Neural-network predictions for known or invented materials (not simulated directly)

## a-(SiO2)0.71(WO3)0.29
ML-r2SCAN+rVV10 results
remark: a learned potential made the glass
Young's modulus: 49 GPa

## silver titanium vanadium oxide AgTiVO5 in C2/m, #12
ML-HSE06 hybrid DFT results
electronic permittivity: 4.9

## AuAl2 (111)/ZrSe2 monolayer junction
ML-r2SCAN+rVV10 results
unrelaxed work of separation: 0.8 J/m²

## CsPbNdIrO6 in P21
ML-r2SCAN meta-GGA results
shear modulus: 23 GPa

## PdSn4 on c-BN(110)
ML-r2SCAN with HSE06 band edges results
remark: this method failed a lab check
electron barrier: 2.3 eV

## Er2Pd3Ag in R-3m, neutral Pd vacancy, Pd-rich
ML-r2SCAN meta-GGA results
formation energy: 2.1 eV

## Bi(HSeO3)(SeO3) in Cc, #9, C_Bi, in the growth that favours it most
ML-r2SCAN+rVV10 with HSE06 band edges results
remark: further charges may be stable
formation energy with Fermi level in mid gap: 2.4 eV

## BaSrTi2O6 (100) [I4mm] [perovskite (110)]/GeTe (100) [Fm-3m] junction
ML-r2SCAN+rVV10 with HSE06 band edges results
valence offset (film less substrate): -3.5 eV

## YInO3/Sr0.5Pb0.5SnO3 on BaSnO3(001)
an ML model of a dielectric-dependent hybrid with spin–orbit coupling results
remark: this method failed a lab check
electron barrier from the first layer into the second: -1.1 eV

## a-Hf0.89Zn0.11O0.756N0.756
ML-r2SCAN meta-GGA results
remark: a learned potential made the glass
static dielectric constant: 25

## K2TeOF4 in Cmcm, #63, (010) surface
ML-r2SCAN+rVV10 results
ionization potential: 5.9 eV

## niobium nitride Nb3N4 in Pm-3m, #221
ML-r2SCAN meta-GGA results
formation energy: -1.1 eV per atom